Estimated by a model fitted to DFT

At the surrogate r2SCAN+rVV10 level, R3̄m AgScO₂(011̄2) covered by Pmmn copper monotelluride (001) (remark: this method failed a lab check: work of separation) shows a work of separation of 0.38 J/m².
According to surrogate r2SCAN+rVV10, Fm-3m Ir2P(110) on P63/mmc Mg(10-10) has a work of separation of 2.94 J/m².
At the surrogate r2SCAN+rVV10 level, Pm-3m ErMg(110) on Fm-3m PtIn2(110) shows a work of separation of 2.59 J/m².
According to surrogate r2SCAN+rVV10, I4/mcm pentavanadium trisilicide (100) covered by I4₁/amd dimolybdenum nitride (001) has a work of separation of 4.11 J/m².
At the surrogate r2SCAN+rVV10 level, FeB-structured titanium monoboride (101) covered by CuPd(110) (remark: this method has passed no lab check, and failed one on pairs that react) shows a work of separation of 3.66 J/m².
At the surrogate r2SCAN+rVV10 level, P6₃/mmc ruthenium(101̄0) covered by Pm3̄m tetrairon nitride (111) shows a work of separation of 5.17 J/m².
At the surrogate r2SCAN+rVV10 level, Ibam Ba₂ZnSb₂(010) covered by Pm3̄m Ni₃Ge(100) (remark: this method failed a lab check: work of separation) shows a work of separation of 2.08 J/m².
According to surrogate r2SCAN+rVV10, P4/mbm Hf₃Ge₂(100) covered by Fm3̄m lanthanum monotelluride (100) has a work of separation of 1.46 J/m².
According to surrogate r2SCAN+rVV10, Pa3̄ magnesium ditelluride (100) covered by Fm3̄m aluminum(100) (remark: this method failed a lab check: work of separation) has a work of separation of 0.59 J/m².
According to surrogate r2SCAN+rVV10, P63/m Ti3Se4(10-10) on Cmcm Fe3Al2Si4(010) has a work of separation of 2.05 J/m².
At the surrogate r2SCAN+rVV10 level, Fd3̄m LiZn(100) covered by Fm3̄m silver(100) shows a work of separation of 1.79 J/m².
At the surrogate r2SCAN+rVV10 level, Pnma Ru2Si(100) on Pm-3m KZnF3(110) (remark: this method failed a lab check: work of separation) shows a work of separation of 0.92 J/m².
According to surrogate r2SCAN+rVV10, P6/mmm NdGa₂(101̄2) covered by Fm3̄m copper(111) has a work of separation of 2.4 J/m².
At the surrogate r2SCAN+rVV10 level, P2₁/m niobium triselenide (101̄) covered by Cmcm titanium disilicide (021) shows a work of separation of 0.73 J/m².
According to surrogate r2SCAN+rVV10, Fd3̄m HfW₂(100) covered by Pm3̄m niobium monoxide (100) has a work of separation of 4.23 J/m².
At the surrogate r2SCAN+rVV10 level, P63/mmc Cr2AlC(0001) on P3121 AlAsO4(10-12) (remark: this method failed a lab check: work of separation) shows a work of separation of 2.84 J/m².
According to surrogate r2SCAN+rVV10, I4/mmm SrGa₄(103) covered by Fm3̄m lanthanum monoselenide (100) has a work of separation of 1.19 J/m².
At the surrogate r2SCAN+rVV10 level, P4/mbm potassium tetrafluoroaluminate (001) covered by Fm3̄m silver(111) (remark: this method failed a lab check: work of separation) shows a work of separation of 0.17 J/m².
At the surrogate r2SCAN+rVV10 level, R3̄c lanthanum aluminate (101̄1) covered by Pm3̄m TiIr₃(111) (remark: this method failed a lab check: work of separation) shows a work of separation of 1.56 J/m².
At the surrogate r2SCAN+rVV10 level, P3₁21 beryllium fluoride (101̄0) covered by Fm3̄m silver(111) (remark: this method failed a lab check: work of separation) shows a work of separation of 0.42 J/m².
According to surrogate r2SCAN+rVV10, R3̄m NaTmS₂(101̄4) covered by Pnma SRO(010) (remark: this method failed a lab check: work of separation) has a work of separation of 2.05 J/m².
At the surrogate r2SCAN+rVV10 level, Pn3̄m SiC₂N₄(111) covered by P4/mmm platinum manganese (101) (remark: this method failed a lab check: work of separation) shows a work of separation of 1.17 J/m².
At the surrogate r2SCAN+rVV10 level, P6₃/mmc titanium monoselenide (101̄0) covered by Fm3̄m platinum(111) shows a work of separation of 3.42 J/m².
At the surrogate r2SCAN+rVV10 level, P4mm barium titanate (100) covered by P6₃/mmc osmium(101̄0) (remark: this method failed a lab check: work of separation) shows a work of separation of 2.69 J/m².